The following values are all machine-learning estimates of the named functional's results, rather than calculations or measurements. Some random noise has been added.

Turning to a single Pd interstitial at the interface of Si(110) with an overlayer of Mo (remark: an idealized interface), the ML-predicted r2SCAN best-site segregation energy amounts to about -2.00 eV.
With exchange and correlation described by ML-predicted HSE06, the neutral binding energy (referenced to the two isolated neutral defects, positive if pairing is favoured) for the Na_i defect directly beside an extra Mo atom between lattice sites in Sc2O3 is 0.4 eV.
Within the ML-predicted HSE06 approximation, the pair binding energy (energy of the isolated neutral defects minus that of the neutral pair) for the nearest-neighbour configuration of Sr occupying one Zr site and S occupying one O site in zircon, ZrSiO4 takes the value about 1.1 eV.
The ML-predicted HSE06 value of the defect-pair binding energy for the nearest-neighbour configuration of the O_Ge substitutional defect and substitutional H on the Ge site in Ge (Fd-3m) (remark: all defects neutral) is 1.39 eV.
Within ML-predicted HSE06, the defect-pair binding energy for the nearest-neighbour pair of the Cd-on-Ge substitution and Re occupying one Ge site in SiGe, ordered as zinc blende (the real alloy is random) (remark: all defects neutral) comes to 0.19 eV.
In this work, the pair binding energy (energy of the isolated neutral defects minus that of the neutral pair) for Au occupying one Ge site and one Bi atom in place of a host Ge atom side by side in Ge (Fd-3m) at the ML-predicted HSE06 level is about 0.76 eV.
Note on a film of In(101) on sinoite-type Si2N2O(010) with 10.5 atoms of B per square nanometre at the interface (remark: not checked against measurements): relaxed interfacial work of separation with ML-predicted r2SCAN is about 0.85 J/m2.
The ML-predicted r2SCAN functional places the dopant segregation energy for N at a site normally held by Ge at the interface between La (fcc) and Ge(111) (remark: an idealized interface) at about -3.00 eV.
